Estimates, from a fitted model

For each compound: ML-estimated band gap [eV]; ML-estimated bulk modulus [GPa]; ML-estimated linear coefficient of thermal expansion [×10⁻⁶ K⁻¹]; ML-estimated Debye temperature [kelvin]
SbPbPS4 | 2.07 25.9 16.7 190
Li0.5Ag0.5CdP | 0.99 63 15.9 260
Li1.34Cr3.66TeO6 | 1.63 120 12.0 460
Tb4Tm9TlSe2S18 | 2.24 74 10.3 260
BaAl2SiS6 | 4.05 39.3 11.3 310
Rb0.8Li0.2H | 4.62 11.6 31.1 220
BaLi(BSe2)3 | 2.70 20.6 17.4 170
Al2Bi3ISe7 | 1.23 31.0 14.3 170